# Output of a DFT surrogate for possibly hypothetical materials

When tin(100)/lithium phosphate (010) (lithiophosphate structure) is calculated with ML-r²SCAN+rVV10 with HSE06 band edges, the n-type Schottky barrier height is 4.56 eV. We ran ML-r²SCAN+rVV10 with HSE06 band edges on Al3Sc(111) on In2O3(01−12) (corundum structure) and found that its n-type Schottky barrier height is -0.59 eV. We ran ML-r²SCAN+rVV10 with HSE06 band edges on CuZn(110)/copper aluminum oxide (01−12) (delafossite structure) and found that its n-type Schottky barrier height is 1.74 eV. We ran ML-r²SCAN+rVV10 with HSE06 band edges on Os(0001) on Li-ended LiAlO2(101) (γ-LiAlO2 structure) and found that its n-type Schottky barrier height is 2.95 eV. We ran ML-r²SCAN+rVV10 with HSE06 band edges on rhodium(111)/zirconia(101) (tetragonal zirconia structure) and found that its n-type Schottky barrier height is 2.28 eV. We ran ML-r²SCAN+rVV10 with HSE06 band edges on molybdenum(110)/SrO-terminated strontium titanate (001) (cubic perovskite structure) and found that its n-type Schottky barrier height is 0.20 eV. We ran ML-r²SCAN+rVV10 with HSE06 band edges on tungsten(110)/scandium disilicate (111) (thortveitite structure) and found that its n-type Schottky barrier height is 2.01 eV. We ran ML-r²SCAN+rVV10 with HSE06 band edges on rhodium(001)/tungsten trioxide (−101) (monoclinic tungsten trioxide structure) and found that its n-type Schottky barrier height is 0.06 eV. We ran ML-r²SCAN+rVV10 with HSE06 band edges on Ga(010) on Sn-ended CaSnO3(010) (orthorhombic perovskite structure) and found that its n-type Schottky barrier height is 1.04 eV. We ran ML-r²SCAN+rVV10 with HSE06 band edges on niobium(110)/Li-terminated lithium aluminate (101) (γ-LiAlO2 structure) and found that its n-type Schottky barrier height is 1.65 eV. When barium(110)/tungsten trioxide (010) (monoclinic tungsten trioxide structure) is calculated with ML-r²SCAN+rVV10 with HSE06 band edges, the n-type Schottky barrier height is -0.10 eV. We ran ML-r²SCAN+rVV10 with HSE06 band edges on Pd(001) on KCl(110) (rock salt structure) and found that its n-type Schottky barrier height is 2.85 eV.